README: all listed values are machine-learned estimates of what the stated method would give and should not be cited as calculations or measurements. Some random noise has been added.

Property: binding energy for neutral defects (positive if bound); system: a vacancy of Zn next to As on In's site in InGaZnO4 (P2/m, an ordered alloy); estimated hybrid DFT (HSE06) value: about 4.0 eV.
For MoS$_2$ monolayer containing silicon on the S sublattice and an added iron atom on top of the layer as nearest neighbours, the pair binding energy (neutral charge states, negative if unbound) at the estimated hybrid DFT (HSE06) level of theory is about 2.76 eV.
Estimated hybrid DFT (HSE06) predicts the binding energy (positive if they attract) (between neutral defects) for a hafnium atom occupying an yttrium lattice site next to an oxygen self-interstitial in C-type O3Y2 to be 4.4 eV.
The estimated hybrid DFT (HSE06) value of the E_bind (neutral defects, isolated defects minus complex) for Ge on In's site next to interstitial Mn in CuAu-I ordered InGaAs2 (P-4m2, an ordered alloy) is 0.3 eV.
Modelling barium at the copper position adjacent to arsenic at the oxygen position in cuprite dicopper oxide with estimated hybrid DFT (HSE06), one finds that the binding energy of the complex for neutral pair from neutral constituents (energy cost of separating the pair) is 0.6 eV.
Entry for the nearest-neighbour configuration of substitutional niobium on the W site and tellurium at a site normally held by Se in WSe$_2$ monolayer (remark: all defects neutral): estimated hybrid DFT (HSE06) pairwise binding energy = 0.7 eV.
Estimated hybrid DFT (HSE06) binding energy of the complex (neutral pair from neutral constituents, positive means attraction) for F on O's site next to interstitial F in anatase TiO2 (I41/amd): 2.77 eV.
With the estimated hybrid DFT (HSE06) functional, the neutral binding energy (referenced to the two isolated neutral defects, positive if pairing is favoured) for the S monovacancy in the first coordination shell of one scandium atom in place of a host Mo atom in MoS$_2$ monolayer works out to 2.0 eV.
In estimated hybrid DFT (HSE06), the E_bind (neutral defects, positive = bound) associated with a ruthenium–iron defect pair (Ru(B)–Fe(i)) in cubic AsB is 0.7 eV.
Estimated hybrid DFT (HSE06) predicts the binding energy Eb (neutral pair from neutral constituents, energy cost of separating the pair) for H on O's site next to Nb on Ti's site in rutile TiO2 (P42/mnm) to be 1.4 eV.
With exchange and correlation described by estimated hybrid DFT (HSE06), the Eb (positive means attraction) for neutral pair from neutral constituents for interstitial Li next to interstitial Zn in 2H-WSe2 (P63/mmc) is 0.40 eV.
The estimated hybrid DFT (HSE06) functional places the defect-pair binding energy for the 1NN complex of one zinc atom adsorbed on the sheet with the Al_W substitutional defect in WS$_2$ monolayer (remark: all defects neutral) at about 2.1 eV.
Using estimated hybrid DFT (HSE06), we find that the pair binding energy (neutral pair from neutral constituents, isolated defects minus complex) for a tungsten-on-lanthanum substitution complexed with a nitrogen interstitial (W(La)–Nᵢ) in hexagonal La₂O₃ (P3̄m1) is about 2.95 eV.
